Approximate values from a learned model for known or invented materials (not first-principles results):

RhZn9AlLaO12 (Cm), at T = 300 K
functional: ML-DFT (r2SCAN)
median speed of heat-carrying phonons: 2.48 km/s

RhTe6Cl3 (R-3c), at 300 K
functional: ML-r2SCAN+rVV10
median speed of heat-carrying phonons: 1.57 km/s

ScYSn2S5 (Cmce), at T = 300 K
functional: ML-r2SCAN+rVV10
median speed of heat-carrying phonons: 1.92 km/s

Al8SeS7Cl7F (P-1), at 300 K
functional: ML-r2SCAN+rVV10
median speed of heat-carrying phonons: 2.44 km/s

GeSe (Fm-3m), at 300 K
functional: ML-DFT (r2SCAN)
median speed of heat-carrying phonons: 2.35 km/s

MgAg2GeSe2S2 (P1), at 300 K
functional: ML-DFT (r2SCAN)
median speed of heat-carrying phonons: 1.46 km/s

NbInZn2N4 (Pmn21), at T = 300 K
functional: ML-DFT (r2SCAN)
median speed of heat-carrying phonons: 2.89 km/s

Ag2Ba4O7 (P21/c), at T = 300 K
functional: ML-r2SCAN+U
median speed of heat-carrying phonons: 2.24 km/s

Ga3AlNbAs3O16 (P2/c), at T = 300 K
functional: ML-r2SCAN+U
median speed of heat-carrying phonons: 4.26 km/s

Ga2PdSe4 (Amm2), at T = 300 K
functional: ML-r2SCAN+rVV10
median speed of heat-carrying phonons: 1.92 km/s

Li2Te6O13 (C2/m), at T = 300 K
functional: ML-DFT (r2SCAN)
median speed of heat-carrying phonons: 2.09 km/s

Y2ZnO4 (I4/mmm), at 300 K
functional: ML-DFT (r2SCAN)
median speed of heat-carrying phonons: 3.71 km/s

ZnSrNF (P4/nmm), at T = 300 K
functional: ML-DFT (r2SCAN)
median speed of heat-carrying phonons: 2.73 km/s

ZrCa3B3Cl9O3F2 (P1), at T = 300 K
functional: ML-DFT (r2SCAN)
median speed of heat-carrying phonons: 2.08 km/s

Cd3Mg2SeS4 (I-4m2), at T = 300 K
functional: ML-r2SCAN+rVV10
median speed of heat-carrying phonons: 2.02 km/s

NiSiO4 (C2/m), at T = 300 K
functional: ML-r2SCAN+U
median speed of heat-carrying phonons: 5.32 km/s

Be4AsPI2 (I-42m), at T = 300 K
functional: ML-r2SCAN+rVV10
median speed of heat-carrying phonons: 2.46 km/s

BiHoSr2O6 (P21/c), at T = 300 K
functional: ML-DFT (r2SCAN)
median speed of heat-carrying phonons: 2.74 km/s

Al9In10Ga6As25 (P4/mmm), at 300 K
functional: ML-r2SCAN+rVV10
median speed of heat-carrying phonons: 2.21 km/s

CoZnMnCl6 (P21), at T = 300 K
functional: ML-r2SCAN+U
median speed of heat-carrying phonons: 1.97 km/s

Al2MgSe4 (I-42m), at T = 300 K
functional: ML-r2SCAN+rVV10
median speed of heat-carrying phonons: 2.28 km/s

Tl2Te3 (Cmc21), at T = 300 K
functional: ML-r2SCAN+rVV10
median speed of heat-carrying phonons: 1.020 km/s

RhCuP2O7 (P21), at T = 300 K
functional: ML-r2SCAN+rVV10
median speed of heat-carrying phonons: 3.01 km/s

CdZnS2O8 (Pnna), at T = 300 K
functional: ML-r2SCAN+U
median speed of heat-carrying phonons: 2.33 km/s

MgCaSrN2 (C2/m), at T = 300 K
functional: ML-DFT (r2SCAN)
median speed of heat-carrying phonons: 3.24 km/s

Rb2LiIrH6 (P-3m1), at 300 K
functional: ML-DFT (r2SCAN)
median speed of heat-carrying phonons: 1.87 km/s

PtLi2O2 (Immm), at T = 300 K
functional: ML-DFT (r2SCAN)
median speed of heat-carrying phonons: 2.93 km/s

SnCrGaO6 (P42nm), at T = 300 K
functional: ML-r2SCAN+U
median speed of heat-carrying phonons: 3.73 km/s

MgKCsCl4 (R-3m), at T = 300 K
functional: ML-DFT (r2SCAN)
median speed of heat-carrying phonons: 1.88 km/s

Sr2CaTe3 (P-3m1), at T = 300 K
functional: ML-r2SCAN+rVV10
median speed of heat-carrying phonons: 1.77 km/s

HoSeF (P4/nmm), at T = 300 K
functional: ML-DFT (r2SCAN)
median speed of heat-carrying phonons: 2.25 km/s

Cd3K2Te4 (Pnma), at T = 300 K
functional: ML-r2SCAN+rVV10
median speed of heat-carrying phonons: 1.217 km/s